orthorhombic FeNdO₃ | ML-r²SCANh | ε∞ 5.3
triclinic BiAsO₄ (P-1) | ML-r²SCAN | ion-clamped dielectric constant (r²SCAN) 4.5